Approximate values from a learned model for known or invented materials.

At the ML-r2SCAN level, ZnBe$_{15}$O$_{16}$ (space group P$\bar{4}$m2) shows an electron effective mass m* of 0.57 m0.